Rough figures, taken from calculations and perturbed at random

crystal & case & method & pairing energy ((La_Hf–La_Hf) (q = 0) formed from La_Hf (q = 0) + La_Hf (q = 0), > 0 is attractive) [eV] \\
\hline
zircon-type hafnium silicate & La_Hf-La_Hf complex & approximate hybrid DFT (HSE06) & -0.15 \\